A machine-learned model estimated all of the following values to approximate the stated functional; they are not calculations or measurements. Some random noise has been added.

The predicted neutral binding energy (referenced to the two isolated neutral defects, positive if pairing is favoured) for interstitial Nb with a single Pd interstitial as its nearest neighbour in ZnTe, using ML-predicted HSE06, is about 1.18 eV.
Density functional theory with ML-predicted HSE06 puts the pair stabilization energy (energy saved by combining two neutral defects into a neutral complex) for Si on the Se sublattice and substitutional Br on the Se site in adjacent positions in the bulk 2H-WSe2 lattice at about 1.6 eV.
With ML-predicted HSE06, the pair dissociation energy (energy needed to split the neutral pair into isolated neutral defects) for the Zr_i defect as a nearest neighbour of the H interstitial in anatase TiO2 is 0.1 eV.
The ML-predicted HSE06 result for the neutral-pair binding energy of the Sb_As substitutional defect directly beside Si substituting for As in BAs (F-43m) is about 0.6 eV.
In the case of the Sn-on-Ge substitution next to a single Co atom replacing Ge in quartz-type GeO2, the association energy (energy released on pairing, with all species neutral) from ML-predicted HSE06 is about 1.0 eV.
We report the ML-predicted HSE06 binding energy (neutral pair relative to its separate neutral parts, positive if bound) for the Li interstitial immediately neighbouring interstitial Fe in α-Al2O3 as -0.3 eV.
In this work, the binding energy (neutral pair relative to its separate neutral parts, positive if bound) for F on the O sublattice paired with the Ni_i defect at nearest-neighbour distance in SnO2 (P42/mnm) at the ML-predicted HSE06 level is about -0.08 eV.
The ML-predicted HSE06 number for the pair binding energy of the 1NN complex of the H-on-O substitution with one Nb atom in an interstitial position in bixbyite Sc2O3 (remark: all defects neutral) is 1.83 eV.
